crystal  space group  system  functional  remark  result
CoP3  Im-3  Si on P's site  ML-HSE06  further charges may be stable  (0/-1) level relative to the valence band maximum 0.0 eV
Y2Sc2Te2Se3S2  P-1  (01-1) surface  ML-r2SCAN  -  surface energy 0.3 J/m^2
Ni10TbSi2  No. 129  -  ML-r2SCAN  -  resistivity ρ at 300 K 29 micro-ohm cm
AuIr2Y5  No. 65  -  ML-r2SCAN  -  estimated energy gap 0.0 eV
Ti2Ca  No. 194  -  ML-PBEsol+SOC  -  resistivity ρ at 300 K 106 micro-ohm cm
P63mc GaN(11-20) on Fm-3m PbS(110)  -  -  ML-r²SCAN+rVV10 with HSE06 band edges  -  valence-band edge of GaN above that of PbS -1.4 eV
amorphous As85Al15 oxide  -  -  ML-r2SCAN  a learned potential made the glass  estimated band gap Eg including band-tail states 3.4 eV
Bi(0001) on La2SiO5(−101) (X1 oxyorthosilicate structure)  -  -  ML-r²SCAN+rVV10  this method failed a lab check  work of separation 0.4 J/m^2
melt-quenched amorphous ZnO-SnO2-WO3-In2O3 (molar ratio 84.3:11.2:3:1.5)  -  -  ML-r²SCAN+rVV10  a learned potential made the glass  formation energy per atom -1.6 eV per atom
Ru2Se  No. 62  -  ML-r2SCAN  -  shear modulus 83 GPa
ZnCaSi2O6  No. 15  (241) slab  an ML model of the study of adsorption in HSE06+D4 (starting from r²SCAN's structures)  -  ΔE_ads of H (HSE06-D4) 1.0 eV
InAs0.3125P0.6875/AlAs0.3125Sb0.6875 on In0.875Al0.125As(001)  -  -  ML-HSE06+SOC  this method failed a lab check  conduction-band edge of AlAs0.3125Sb0.6875 above that of InAs0.3125P0.6875 0.9 eV
CaI3  No. 176  -  ML-HSE06  -  electronic dielectric constant 4.4
Ga2AsSb  I-42d  at 300 K  ML-r2SCAN  -  lattice contribution to thermal conductivity in the isotopically pure limit 21 W/m·K
FeAlBa2O6  No. 8  (11-1) slab  ML-r2SCAN  -  surface energy 0.7 J/m^2
SnCoCu4  No. 216  (211) slab  ML-r2SCAN  -  WF 4.5 eV
Zr2Ag/AlGaN2(0001) stack  -  -  ML-r²SCAN with HSE06 band edges  this method failed a lab check  Schottky barrier height for electrons 1.5 eV
Nb27Se50  P1  (010) surface  ML-RPBE  -  E_ads(H) from RPBE -0.4 eV
melt-quenched amorphous MgO-SiO2-TiO2 (molar ratio 61:20:19)  -  -  an ML model of a learned potential  -  mass density 3.2 g/cc
normal spinel ZnLi2Cl4  -  Cu_i  an ML model of the study of a defect (r²SCAN, against HSE06's band edges)  further charges may be stable  formation energy of the defect with the Fermi level at mid-gap, under growth conditions that favour it 1.4 eV
monazite-structured LaPO4(001) covered by Ir(001)  -  -  ML-r²SCAN+rVV10 with HSE06 band edges  -  Schottky barrier height for electrons 3.9 eV
ZrH4P2S8  No. 15  (100) slab  ML-r²SCAN+U+rVV10  -  ionization potential (IP) 6.3 eV
cubic quadruple perovskite Mn7CaO12  -  -  ML-r²SCAN+U  -  compression modulus 197 GPa
amorphous Ge62Se15S11Te12  -  -  ML-r2SCAN  a learned potential made the glass  dielectric constant κ (static) 24
Te9H4N3OSY  No. 14  -  ML-r²SCAN+rVV10  -  me* 0.5 m0
Zn4Sb2O9  No. 14  -  ML-r2SCAN  -  me* 0.26 m0
Pt3Sn(111) on HfGeO4(001) (scheelite structure)  -  -  ML-r²SCAN+rVV10  this method failed a lab check  work of separation 0.8 J/m^2
Ni9Ba2B6  No. 167  -  ML-r2SCAN  -  ħω_p 2.4 eV
In0.1875Al0.6875Ga0.125N/In0.1875Al0.8125N heterojunction, coherently strained to (0001)-oriented AlN  -  -  ML-HSE06+SOC  this method failed a lab check  conduction-band edge of In0.1875Al0.8125N above that of In0.1875Al0.6875Ga0.125N 0.1 eV
Bi3SbSe6  No. 8  at 300 kelvin  ML-r²SCAN+rVV10  -  lattice contribution to thermal conductivity in the isotopically pure limit 1.1 W/m·K
AuTl3S2  No. 155  -  ML-HSE06  -  electronic dielectric constant 9
LaPd5/6H-SiC(0001) stack  -  -  ML-r2SCAN  -  areal energy density of the interface 0.7 J/m^2